Machine-learning estimates, not calculations

Crystal	Functional	Remark	Work of separation [J/m^2]
C2/m Ni3Sn4(001) on Pmmn CuTe(001)	ML-predicted r2SCAN+rVV10	-	0.67
hexagonal LaGa₂(101̄1)/rhombohedral AgScO₂(011̄2)	ML-predicted r2SCAN+rVV10	this method failed a lab check: work of separation	1.35
monoclinic As₂Te₃(001)/orthorhombic V₂MoO₈(010)	ML-predicted r2SCAN+rVV10	-	0.62
β-Ta₂N(112̄1̄)/D022 NbGa₃(101)	ML-predicted r2SCAN+rVV10	-	3.66
tetragonal Co₂B(110)/tetragonal ZrO₂(100)	ML-predicted r2SCAN+rVV10	this method failed a lab check: work of separation	2.21
rhombohedral CaCN₂(112̄0)/orthorhombic Ba₃P₄(010)	ML-predicted r2SCAN+rVV10	-	0.89
hexagonal K₃As(101̄0)/rhombohedral Ba₃As₂O₈(0001)	ML-predicted r2SCAN+rVV10	-	0.82
RuAl(110)/γ-LiAlO2-structured LiAlO₂(100) interface	ML-predicted r2SCAN+rVV10	this method failed a lab check: a work of adhesion's change between two substrates	0.63
Mn5Si3-type Y₅Si₃(101̄0)/body-centered tetragonal In(110)	ML-predicted r2SCAN+rVV10	-	2.13
I4/mmm SrO2(001) on P2/c ScNbO4(110)	ML-predicted r2SCAN+rVV10	-	0.5
loellingite FeAs₂(001)/olivine-type Ca₂GeO₄(010)	ML-predicted r2SCAN+rVV10	-	1.18
cubic Ir(111)/trigonal SiO₂(101̄0)	ML-predicted r2SCAN+rVV10	this method failed a lab check: work of separation	2.66
Cmc21 MoP2(010) on P63/mmc Zr(10-10)	ML-predicted r2SCAN+rVV10	-	4.91
Pm-3m TmIn3(100) on Fm-3m Pt(110)	ML-predicted r2SCAN+rVV10	-	4.27
Fm-3m NbC(100) on P4/nmm PrOCl(001)	ML-predicted r2SCAN+rVV10	this method failed a lab check: work of separation	0.4
hexagonal V₂AlC(101̄0)/orthorhombic BiF₃(010)	ML-predicted r2SCAN+rVV10	this method failed a lab check: work of separation	0.81
CsCl-type SmRh(111)/monoclinic MoO₂(101̄)	ML-predicted r2SCAN+rVV10	-	2.7
L12 Ni₃Si(111)/cubic YSe(100)	ML-predicted r2SCAN+rVV10	-	2.26
α-Al(100)/β-K₂SO₄(001)	ML-predicted r2SCAN+rVV10	this method failed a lab check: work of separation	0.24
monoclinic As₂Se₃(010)/rhombohedral RbErS₂(101̄4)	ML-predicted r2SCAN+rVV10	-	0.34
orthorhombic V₃B₄(110)/orthorhombic BaH₂(001)	ML-predicted r2SCAN+rVV10	this method failed a lab check: work of separation	1.94
cubic Cs₂GeF₆(110)/hexagonal GaS(0001)	ML-predicted r2SCAN+rVV10	-	0.17
fcc Pd(100)/fluorite ThO₂(111)	ML-predicted r2SCAN+rVV10	this method failed a lab check: work of separation	1.39
tetragonal CuAl₂(101)/fcc Pb(110)	ML-predicted r2SCAN+rVV10	-	1.28
cubic SrHg(110)/tetragonal Pd₄S(100)	ML-predicted r2SCAN+rVV10	-	2.7
bcc Mo(100)/NaCl-type ThGe(100)	ML-predicted r2SCAN+rVV10	-	4.17
B2 VTc(110)/hexagonal Ti₂AlC(0001)	ML-predicted r2SCAN+rVV10	-	5.18
I4/mcm Ta2Ni(110) on P-3m1 Sc2C(0001)	ML-predicted r2SCAN+rVV10	-	3.33
P63/mmc PdTe(0001) on R-3m RbSmSe2(0001)	ML-predicted r2SCAN+rVV10	this method failed a lab check: work of separation	0.48
hexagonal WC(112̄0)/cubic RbI(100)	ML-predicted r2SCAN+rVV10	this method failed a lab check: work of separation	0.8
trigonal Ge₂As₂Te₅(0001)/TiSi2-type RuAl₂(001)	ML-predicted r2SCAN+rVV10	-	1.17
cubic CdS(100)/rhombohedral Ba₂BiSbO₆(011̄2)	ML-predicted r2SCAN+rVV10	-	1.01